Surrogate-model predictions

Task: estimate the estimated HSE result for a defect pair of Ga-site Re and Ga-site La (Re_Ga–La_Ga) in zinc-blende GaSb (remark: shallow levels aren't counted).
Answer: trap level E_t − E_v (+/0) 0.28 eV

Task: estimate the ML-predicted HSE result for a defect pair of a H interstitial and a Cr interstitial (Hᵢ–Crᵢ) in zinc-blende AlAs in F-43m, no. 216 (remark: shallow levels aren't counted).
Answer: trap level E_t − E_v (0/-) 1.96 eV

Task: estimate the estimated HSE result for Hf on Al's site next to Li on Al's site in α-Al2O3 in R-3c (remark: shallow levels aren't counted).
Answer: trap level E_t − E_v (2+/+) 0.26 eV

Task: estimate the ML-estimated HSE result for a defect pair of a Na interstitial and a K interstitial (Naᵢ–Kᵢ) in α-quartz SiO₂ (remark: shallow levels aren't counted).
Answer: trap level E_t − E_v (2+/0) 5.13 eV